Estimates, from a fitted model

# ML-estimated band gap [electronvolts]; ML-estimated bulk modulus K [GPa]; ML-estimated shear modulus [GPa]; ML-estimated linear thermal expansion coefficient [10⁻⁶ K⁻¹]; ML-estimated formation enthalpy per atom [eV/atom]
BeP2, 1.7 80 66 5.7 -0.44
In$_{0.9}$SbAs$_{0.1}$Se$_{3}$ [#62], 1.2 32 14 15.8 -0.40
Sr$_{0.97}$Ba$_{0.03}$Mn$_{2}$As$_{2}$, 0.9 47 32 13.6 -0.79
Os$_{0.94}$Ru$_{0.06}$O$_{2}$, 0.68 290 110 4.6 -1.03
YbAg$_{2}$BSe$_{4}$, 1.6 53 16 12.0 -0.70
Sb$_{3}$ClO$_{4}$, 3.1 30 19 16.3 -1.41
MgCdGeSe4, 2.3 39 17 8.8 -0.77
K$_{4}$Cu$_{3}$Bi$_{9}$S$_{17}$, 0.73 39 20 17.9 -0.57
K$_{0.97}$Rb$_{0.03}$AuI$_{4}$O$_{12}$, 2.6 29 14 28.3 -0.47
Na$_{2}$MgSc$_{0.98}$Cr$_{0.02}$F$_{7}$, 7.4 62 31 14.5 -3.71
Cu3.5Ag3.5GeSe5I [F-43m], 1.1 55 17 13.3 -0.25
Nd$_{1.7}$Y$_{0.3}$SeO$_{2}$, 3.4 100 55 10.2 -3.47
Na$_{2}$Ag$_{4}$HgMo$_{4}$O$_{16}$, 2.9 67 17 16.7 -1.52
Ge$_{0.2}$KS$_{4}$Si$_{0.8}$Y, 3.5 30 16 17.5 -1.61
CsNb0.8As0.2Se2O7, 3.7 29 21 19.9 -1.69
HoSeF, 2.9 71 39 10.5 -3.13
Ba$_{6.98}$Sr$_{0.02}$B$_{3}$O$_{9}$F$_{5}$, 5.0 68 27 15.3 -3.40
CeV$_{2}$SeO$_{9}$, 2.3 62 30 9.7 -2.36
LiCr4CoS7.2O0.8, 1.1 80 41 10.9 -1.02
ErHSeO$_{5}$, 4.9 78 36 12.1 -1.96
Cu$_{0.05}$Hg$_{0.02}$P$_{1.88}$Te$_{2.9}$, 0.9 25 14 17.6 0.04
K$_{10}$Zn$_{4}$Ge$_{4}$Te$_{17}$, 1.2 18 9 30.5 -0.74
LaSeBr, 2.9 45 21 16.7 -2.32
Rb2NaPtF6, 2.9 40 20 29.7 -2.48
GdAgCdAs$_{2}$, 0.53 64 32 13.0 -0.69
TlSbSe$_{1.97}$O$_{0.03}$ [#4], 1.0 22 10 19.9 -0.31
BaEu$_{2}$IrO$_{5}$, 1.3 140 55 9.7 -2.66
Ba$_{2}$LaTaO$_{6}$, 4.5 130 47 7.1 -3.41
BiCo0.8Fe0.2O3, 1.9 90 37 8.5 -1.32
Sn$_{0.37}$Ge$_{0.63}$Se, 1.0 36 17 14.0 -0.36
Mg$_{0.8}$Mn$_{0.2}$Ga$_{2}$O$_{4}$, 4.4 190 80 7.1 -2.49
Cs$_{3}$La$_{3}$Te$_{2}$I$_{6}$Br$_{2}$, 2.9 15 8 28.1 -1.87